Estimates for ideal, clean interfaces

When Pb (111) deposited on Ir₄Si₅ (001) is calculated with ML-predicted r2SCAN+rVV10, the work of separation is 2.03 J/m².
We ran ML-predicted r2SCAN+rVV10 on PaAs₂ (001) deposited on RuB₂ (110) and found that its work of separation is 2.21 J/m².
When Gd₂BiO₂ (103) deposited on Ti₂O (0001) is calculated with ML-predicted r2SCAN+rVV10, the work of separation is 2.96 J/m².
When TiSi (001) deposited on Y₄C₅ (010) is calculated with ML-predicted r2SCAN+rVV10, the work of separation is 3.87 J/m².
When ThP (100) deposited on PrScO₃ (101) is calculated with ML-predicted r2SCAN+rVV10 (remark: this method failed a lab check: work of separation), the work of separation is 1.69 J/m².
When Ni₃Sn₄ (001) deposited on BaAgSb (101̄0) is calculated with ML-predicted r2SCAN+rVV10 (remark: this method failed a lab check: work of separation), the work of separation is 1.03 J/m².
We ran ML-predicted r2SCAN+rVV10 on LaSF (001) deposited on NaErS₂ (101̄4) and found that its work of separation is 1.02 J/m².
When ThIr₅ (0001) deposited on CdTe (110) is calculated with ML-predicted r2SCAN+rVV10 (remark: this method failed a lab check: work of separation), the work of separation is 2.08 J/m².